According to ML-r²SCAN+rVV10, non-crystalline La0.94Nb0.06Ox (remark: a learned potential made the glass) has a formation energy of -3.63 eV/atom.
At the ML-r²SCAN+rVV10 level, non-crystalline Te0.71S0.13Sb0.1Ge0.06 (remark: a learned potential made the glass) shows a formation energy of 0.04 eV/atom.
At the ML-r²SCAN+rVV10 level, non-crystalline Si0.58Sb0.25In0.17 (remark: a learned potential made the glass) shows a formation energy of 0.13 eV/atom.
At the ML-r²SCAN level, amorphous Fe51N26Co23 (remark: a learned potential made the glass) shows a formation energy of 0.05 eV/atom.
At the ML-r²SCAN+rVV10 level, amorphous Zr62Si20Mo18 oxynitride with 15% N (remark: a learned potential made the glass) shows a formation energy of -2.99 eV/atom.
At the ML-r²SCAN+rVV10 level, non-crystalline Te0.7As0.15Ge0.15 (remark: a learned potential made the glass) shows a formation energy of 0.09 eV/atom.
At the ML-r²SCAN level, a-Ca0.79Mg0.18La0.03 (remark: a learned potential made the glass) shows a formation energy of 0.06 eV/atom.
According to ML-r²SCAN+rVV10, non-crystalline TeHfSiOx (Te:Hf:Si = 69:17:14) (remark: a learned potential made the glass) has a formation energy of -1.78 eV/atom.
At the ML-r²SCAN+rVV10 level, amorphous Si72C28 oxynitride with 30% N (remark: a learned potential made the glass) shows a formation energy of -2.12 eV/atom.
According to ML-r²SCAN+rVV10, non-crystalline Al0.8Ba0.16P0.04Ox (remark: a learned potential made the glass) has a formation energy of -3.23 eV/atom.
At the ML-r²SCAN+rVV10 level, a-Zr0.68As0.19Ba0.13 (remark: a learned potential made the glass) shows a formation energy of -0.42 eV/atom.
According to ML-r²SCAN+rVV10, non-crystalline Te0.63Ga0.19Ge0.18 (remark: a learned potential made the glass) has a formation energy of -0.10 eV/atom.
According to ML-r²SCAN+rVV10, amorphous Bi72Ge28 oxide (remark: a learned potential made the glass) has a formation energy of -1.46 eV/atom.
At the ML-r²SCAN+rVV10 level, amorphous Ni43Sn28In23Hf6 oxide (remark: a learned potential made the glass) shows a formation energy of -1.86 eV/atom.
At the ML-r²SCAN+rVV10 level, amorphous Fe74Ti26 oxide (remark: a learned potential made the glass) shows a formation energy of -2.44 eV/atom.
According to ML-r²SCAN+rVV10, amorphous Al58Ca42 oxide (remark: a learned potential made the glass) has a formation energy of -3.28 eV/atom.
According to ML-r²SCAN+rVV10, non-crystalline Ge0.4Se0.39Te0.18Sb0.03 (remark: a learned potential made the glass) has a formation energy of -0.08 eV/atom.
At the ML-r²SCAN level, a-Hf0.8Ti0.12Y0.08 (remark: a learned potential made the glass) shows a formation energy of 0.16 eV/atom.
At the ML-r²SCAN level, a-Co0.68Zr0.17Mo0.15 (remark: a learned potential made the glass) shows a formation energy of 0.07 eV/atom.
At the ML-r²SCAN+rVV10 level, amorphous N92Si8 oxide (remark: a learned potential made the glass) shows a formation energy of -1.15 eV/atom.
At the ML-r²SCAN+rVV10 level, non-crystalline Se0.56Sb0.18S0.15Ge0.11 (remark: a learned potential made the glass) shows a formation energy of -0.14 eV/atom.
According to ML-r²SCAN+rVV10, non-crystalline silicon-carbon-nitrogen (15 at.% Si, 58 at.% C and 27 at.% N, ρ = 3.256 g/cm³) (remark: a learned potential made the glass) has a formation energy of 0.07 eV/atom.
At the ML-r²SCAN level, a-Fe0.83Si0.11Ta0.06 (remark: a learned potential made the glass) shows a formation energy of 0.03 eV/atom.
At the ML-r²SCAN+rVV10 level, non-crystalline Si0.5B0.19Ti0.18Zr0.13Ox (remark: a learned potential made the glass) shows a formation energy of -3.02 eV/atom.
According to ML-r²SCAN+rVV10, non-crystalline Ta0.71Hf0.19La0.1Ox (remark: a learned potential made the glass) has a formation energy of -3.23 eV/atom.
At the ML-r²SCAN+rVV10 level, non-crystalline Se0.43Te0.24Sb0.19As0.14 (remark: a learned potential made the glass) shows a formation energy of -0.04 eV/atom.
According to ML-r²SCAN+rVV10, amorphous Hf89Y11 oxynitride with 35% N (remark: a learned potential made the glass) has a formation energy of -3.02 eV/atom.
According to ML-r²SCAN, a-Fe0.71P0.14B0.09Si0.06 (remark: a learned potential made the glass) has a formation energy of -0.10 eV/atom.
At the ML-r²SCAN+rVV10 level, non-crystalline zirconium lutetium oxynitride (Zr0.53Lu0.47O0.689N0.717) (remark: a learned potential made the glass) shows a formation energy of -2.66 eV/atom.
At the ML-r²SCAN+rVV10 level, non-crystalline S0.48Mg0.4Se0.08Hf0.04 (remark: a learned potential made the glass) shows a formation energy of -1.50 eV/atom.
At the ML-r²SCAN+rVV10 level, amorphous Ge21Se42Si37 (remark: a learned potential made the glass) shows a formation energy of -0.15 eV/atom.
At the ML-r²SCAN+rVV10 level, non-crystalline Ta0.59Zn0.28Nb0.13Ox (remark: a learned potential made the glass) shows a formation energy of -2.75 eV/atom.